Estimates, from a fitted model

Columns: ML-estimated static dielectric constant; ML-estimated band gap [electron volts]; ML-estimated room-temperature thermal conductivity [W/(m K)]
GdMnTaO6: 24.4 2.55 2.9
Na6Ca4Zn17Sb16: 21.7 0.29 1.4
Tb2MnNiMoO8: 18.3 1.69 1.6
MgZrO3: 16.9 5.97 7.3
Ca2MnSi2O7: 10.4 4.98 2.3
Y2Co2SiO8: 11.9 2.16 3.3
LiGa(GeO3)2: 9.2 5.27 5.7
LiCaSi0.99Ge0.01HO4: 8.5 7.15 2.2
HMgMnO4 (Cmcm, #63): 9.5 1.97 4.0
DyP4HO12: 6.0 7.76 2.2
YO(NO3) (Pcca): 8.0 4.39 4.0
TbCu3(SH)6Cl3: 7.8 2.14 1.1
Cd2Si (Fm-3m): 22.4 0.53 10
Sr2NiGe2S7 (P-421m, #113): 9.6 2.30 1.3
SrSi3ZrO9: 8.0 6.59 2.5
BeGa0.3Al0.7SiO5H: 6.6 7.54 5.9